Machine-learning estimates, not calculations

Compound	Method	Remark	Ideal work of separation [J/m²]
film of NdPt2(110) on Rh(110)	ML-estimated r2SCAN+rVV10	-	4.25
Ru(0001) coating on OsB2(210)	ML-estimated r2SCAN+rVV10	this method has passed no lab check, and failed one on pairs that react	4.26
Cd(0001) on SiO2(001) (α-cristobalite structure)	ML-estimated r2SCAN+rVV10	this method failed a lab check: a work of adhesion's change between two substrates	0.91
Be(0001) coating on Mo5Si3(101)	ML-estimated r2SCAN+rVV10	this method has passed no lab check, and failed one on pairs that react	3.44
film of CuGaSe2(101) on TlBr(110)	ML-estimated r2SCAN+rVV10	-	0.36
Fm-3m Pt(111) on P4/mmm BaNb4O6(001)	ML-estimated r2SCAN+rVV10	-	2.16
Hf(0001) coating on YF3(111)	ML-estimated r2SCAN+rVV10	this method failed a lab check: a work of adhesion's change between two substrates	1.3
film of SrPd2(111) on rhombohedral MoS2(0001)	ML-estimated r2SCAN+rVV10	this method failed a lab check: work of separation	1.22
film of Ba2Nb5O9(001) on In(110)	ML-estimated r2SCAN+rVV10	-	0.9
film of SnTe(111) on SiO2(100) [P43212]	ML-estimated r2SCAN+rVV10	-	2.05
film of ZrAl3(001) on CaCN2(01-12)	ML-estimated r2SCAN+rVV10	this method failed a lab check: work of separation	0.59
film of Cu3Au(100) on Y2C(10-14)	ML-estimated r2SCAN+rVV10	-	2.64
film of SmRh(111) on TlAgTe(001)	ML-estimated r2SCAN+rVV10	this method failed a lab check: work of separation	2.02
film of Na(100) on rhombohedral GeTe(11-20)	ML-estimated r2SCAN+rVV10	this method failed a lab check: work of separation	0.91
Fm-3m NdSe(100) on I4/mmm In(101)	ML-estimated r2SCAN+rVV10	-	1.08
film of Ta3B2(100) on MoP(10-10)	ML-estimated r2SCAN+rVV10	-	4.31